Machine-learning estimates, not calculations

- rhombohedral Ti2O3(11-20) on top of trigonal Ti2O(01-11): ML-estimated r2SCAN+rVV10 interface separation energy 2.63 J m⁻²
- TiAl(101)/TaN-terminated Ta2N(10−11) interface: ML-estimated r2SCAN+rVV10 (remark: this method has passed no lab check, and failed one on pairs that react) work of interfacial separation per unit area 3.1 J m⁻²
- hexagonal CdSe(11-20) on top of tetragonal ZnP2(001): ML-estimated r2SCAN+rVV10 interface separation energy 0.98 J m⁻²
- hexagonal La(0001) on top of δ-NbN(100): ML-estimated r2SCAN+rVV10 interface separation energy 2.38 J m⁻²